ML-r²SCAN+rVV10 with HSE06 band edges predicts that Fm-3m HgF2(111) on C2/m In2Ge2O7(110) has a valence band discontinuity ΔE<sub>v</sub> (positive if higher in HgF<sub>2</sub>) of -0.38 eV. ML-DFT (r2SCAN) gives Co2FeAl [Fm-3m] an average linear thermal expansion coefficient at 300 K of 9.0 ppm/K. ML-r²SCAN+rVV10 with HSE06 band edges predicts that C on O's site in MoOS [R3m] (remark: further charges may be stable) has a (-1/0) acceptor level above the valence band of 0.54 eV. ML-r²SCAN on a learned potential's paths predicts that O vacancy hopping in cubic lutetium stannate [Fd-3m, No. 227] (ion charge: -2, path: the easiest) has a migration barrier E<sub>m</sub> of 0.75 eV. ML-r²SCAN, from the Fermi surface predicts that rhombohedral La<sub>2</sub>FeSi [R3m, No. 160] has an average unscreened plasma frequency of 1.81 eV. ML-DFT (r2SCAN) predicts that the interface between largely disordered MoY and a-HfSiO<sub>4</sub>, interfacial oxygen 2 nm⁻² (remark: a learned potential made the glass) has a rigid work of separation of 3.12 J m⁻². an ML model of a dielectric-dependent hybrid with spin–orbit coupling predicts that SrSnO3/YScO3 on SrTiO3(001) (remark: this method failed a lab check) has a valence band discontinuity ΔE<sub>v</sub> (positive if higher in SrSnO<sub>3</sub>) of -0.87 eV. ML-DD-RSH-CAM gives Li on Ca's site in Ca3Ga2P4 [C2/c] (remark: further charges may be stable) a (-1/0) acceptor level above the valence band of 0.00 eV. ML-hybrid DFT (HSE06) predicts that N on O's site in BaNbSbO6 [P-31c] (remark: further charges may be stable) has a (-1/0) acceptor level above the valence band of 2.11 eV. ML-DFT (r2SCAN) predicts that tetragonal Na<sub>9</sub>Nb<sub>3</sub>WS<sub>16</sub> [I-4, No. 82] (temperature: 300 K) has a lattice thermal conductivity without isotope scattering of 0.43 W/m-K. ML-DFT (r2SCAN) predicts that Sr(IO3)2 [C2/c] (remark: without LO-TO splitting) has a highest optical phonon frequency at Γ of 822 cm-1. ML-DFT (r2SCAN) gives Mg<sub>0.64</sub>Al<sub>0.36</sub>O<sub>x</sub>N<sub>y</sub> glass (N/(N+O) = 0.1) (remark: a learned potential made the glass) a static dielectric constant of 9.6.